Machine-learning estimates, not calculations

We ran surrogate r2SCAN+rVV10 on the TmIn3(110) [Pm-3m]/ErMg(110) [Pm-3m] interface and found that its work of separation is 2.16 J/m².
When the Li(100) [Im-3m]/Mo5Si3(100) [I4/mcm] interface is calculated with surrogate r2SCAN+rVV10, the work of separation is 2.35 J/m².